Estimated by a model fitted to DFT

Compound  Case  Method  Binding energy (positive if they attract) (between neutral defects) [eV]
4H-carborundum  Ti incorporated on the Si sublattice adjacent to Ti incorporated on the Si sublattice (Ti_Si–Ti_Si)  estimated HSE  0.11